# A fitted model's guesses

TaAs (P-6m2), (10-11) surface
functional: ML-r2SCAN
γ<sub>surf</sub>: 2.1 J/m2

AlAs (F-43m), (331) surface
functional: ML-r2SCAN+rVV10
γ<sub>surf</sub>: 1.2 J/m2